Estimated by a model fitted to DFT

estimated hybrid DFT (HSE06) predicts that Sb diffusing interstitially in cuprite Cu2O in Pn-3m (-1 charge state) has a migration barrier of 0.58 eV.
estimated hybrid DFT (HSE06) gives B diffusing interstitially in fluorite-type CaF2 in Fm-3m (+1 charge state) a migration barrier of 1.02 eV.
ML-estimated DFT (r2SCAN) gives Nb diffusing interstitially in zircon-type HfSiO4 in I41/amd (+3 charge state) a migration barrier of 0.75 eV.
estimated DFT (r2SCAN) gives Ag diffusing interstitially in rocksalt MgO in Fm-3m (neutral) a migration barrier of 0.38 eV.
ML-predicted DFT (r2SCAN) gives Re diffusing interstitially in corundum Al2O3 in R-3c (+2 charge state) a migration barrier of 3.51 eV.
surrogate DFT (r2SCAN) gives Sr diffusing interstitially in ordered zincblende InGaAs2 in P-4m2 (+2 charge state) a migration barrier of 1.27 eV.
ML-estimated hybrid DFT (HSE06) gives Ni diffusing interstitially in bixbyite Sc2O3 in Ia-3 (+1 charge state) a migration barrier of 1.14 eV.
estimated DFT (r2SCAN) gives Y diffusing interstitially in 3C-SiC in F-43m (+3 charge state) a migration barrier of 2.75 eV.
ML-predicted DFT (r2SCAN) gives W migration by the vacancy mechanism in TiC in Fm-3m (rock-salt, on Ti's site, paired with a vacancy of Ti) a migration barrier of 5.36 eV.
ML-estimated DFT (r2SCAN) predicts that vacancy-assisted diffusion of substitutional Cr on Si sites in fluorite-type CoSi2 in Fm-3m has a migration barrier of 1.98 eV.
ML-DFT (r2SCAN) predicts that Br diffusing interstitially in rhombohedral LiTaO3 in R3c (+1 charge state) has a migration barrier of 1 eV.
surrogate hybrid DFT (HSE06) gives F diffusing interstitially in zincblende GaSb in F-43m (+1 charge state) a migration barrier of 1.53 eV.
ML-DFT (r2SCAN) gives Sc diffusing interstitially in monoclinic HfO2 in P21/c (+3 charge state) a migration barrier of 2.47 eV.
ML-predicted DFT (r2SCAN) predicts that S diffusing interstitially in zincblende ZnTe in F-43m (+2 charge state) has a migration barrier of 0.68 eV.
surrogate DFT (r2SCAN) predicts that Se migration by the vacancy mechanism in CdTe in F-43m (zinc-blende, on Te's site, paired with a vacancy of Te, charge 0) has a migration barrier of 1.86 eV.
ML-estimated DFT (r2SCAN) predicts that Sn diffusing interstitially in zincblende AlAs in F-43m (-2 charge state) has a migration barrier of 1.25 eV.